Output of a DFT surrogate for real and hypothetical materials:

We ran ML-r2SCAN on lead bismuth oxybromide in Cmcm and found that its largest gap in the vibrational density of states (VDOS) is 18 1/cm.

When BaCa2ReO5 in Immm is calculated with ML-r2SCAN, the maximum sphere-projected spin moment is 1.17 μ_B.

We ran ML-r2SCAN on Cd4ZnBe3S8 in P-4 and found that its maximum k_t² is 0.31 %.

When La3Ti2F6 in I4/mmm is calculated with ML-r2SCAN, the reflectance dip wavelength is 467 nm.